Learned estimates of DFT results for possibly hypothetical materials (not simulated directly).

ML-DFT-r2SCAN run on a-SiO2/a-HfO2 (oxide layer: 75% Ca + 25% Ta) (remark: a learned potential made the glass; this method failed a lab check; the HfO2 is largely crystalline) finished: change in threshold voltage = -0.70 V
ML-r2SCAN with HSE06 band edges run on IrP2 [P21/c, #14], selenium dopant on a phosphorus site (Se_P), defect formation energy minimized over growth conditions (remark: further charges may be stable) finished: formation energy for E_F in the middle of the band gap = 0.5 eV